All values below are estimates from a machine-learned model of what the named method would give, not calculations or measurements. Some random noise has been added.

Going by ML-estimated r2SCAN, the work of separation for an overlayer of Pt(111) on B-type pentoxide-type Nb2O5(111) with a sheet density of 3.0e14 F atoms per cm² at the buried interface (remark: not checked against measurements) should be 0.7 J/m².
Note that the ML-estimated HSE06 binding energy (neutral pair relative to its separate neutral parts, positive if bound) for the 1NN complex of a single Sc interstitial with one Ni atom in place of a host In atom in In0.5Ga0.5As, with In and Ga in alternate (001) planes (the real alloy is mostly random) is about 1.1 eV.
For a complex of one vacancy and two N and one Te on adjoining lattice sites in silicon (remark: all defects neutral), the overall binding energy at the ML-estimated HSE06 level of theory is 7.64 eV.
Applied to the C interstitial at the interface of Si(110) with an overlayer of MoNi3 (relaxed from COD 1522820) (remark: an idealized interface), ML-estimated r2SCAN gives the energy of segregation (dopant at the optimal interface site minus dopant in the semiconductor) as about -1.74 eV.
In this work, the neutral binding energy (referenced to the two isolated neutral defects, positive if pairing is favoured) for a complex of a single Ni interstitial and Fe at a site normally held by Ge at nearest-neighbour separation in germanium at the ML-estimated HSE06 level is 1.4 eV.
The entry for an extra F atom between lattice sites at the boundary between Si(001) and a film of PtGe (remark: an idealized interface) records the ML-estimated r2SCAN segregation energy (best interface site versus semiconductor bulk, negative values favour pile-up) as -0.9 eV.
ML-estimated HSE06 puts the pair binding energy (neutral charge states, negative if unbound) for C occupying one Mo site and the W adatom side by side in monolayer MoTe2 at about 3.3 eV.
With ML-estimated r2SCAN, the segregation energy (negative when the best interface site is more stable than a site inside the semiconductor) for one Sn atom in place of a host Si atom at the boundary between Si(110) and a film of ZrSi (remark: an idealized interface) is about -0.2 eV.
The predicted relaxed separation work (lower of the values for leaving the impurity on the film or on the substrate) for a film of Cd(0001) on B-ended aluminium diboride-type AlB2(0001) with 3.7 atoms/nm² of S at the interface (remark: not checked against measurements), using ML-estimated r2SCAN, is 0.6 J/m².
In the case of one P atom in place of a host O atom paired with Ba occupying one Sn site at nearest-neighbour distance in rutile SnO2 (remark: all defects neutral), the pairwise binding energy from ML-estimated HSE06 is about 4.2 eV.
In the case of an interstitial Fe atom bound to the Ge2V complex in silicon, the incremental binding energy (separate cluster and interstitial minus the combined complex, all neutral) from ML-estimated HSE06 is 3.70 eV.
Modelling the nearest-neighbour pair of the Co interstitial and a single Cd atom replacing Ge in Ge with ML-estimated HSE06, one finds that the pair dissociation energy (energy needed to split the neutral pair into isolated neutral defects) is 0.9 eV.
The value we adopt for the ML-estimated r2SCAN interface segregation energy (lowest-energy interface site minus semiconductor bulk site) of the Ru interstitial at the boundary between Si(001) and a film of TaSn2 (remark: an idealized interface) is about -2.6 eV.
The interstitial-to-cluster binding energy for the defect in germanium made by adding one Ag atom in an interstitial position to the Bi4V complex (remark: all defects neutral), according to ML-estimated HSE06, is 0.65 eV.
At the ML-estimated HSE06 level, the binding energy for a pair of adjacent defects in rutile TiO2 comprising Zn at an interstitial site and Cr at an interstitial site (remark: all defects neutral) is 0.05 eV.
Result for an interface between W (bcc) and Ge(001) containing P on the Ge sublattice (remark: an idealized interface), ML-estimated r2SCAN level, segregation energy (final minus initial energy as the dopant leaves the semiconductor interior for the best interface site): -1.61 eV.
System: the 1NN complex of Bi on the O sublattice with the Ni-on-Y substitution in bixbyite Y2O3 (remark: all defects neutral); functional: ML-estimated HSE06; pair binding energy: about 3.7 eV.
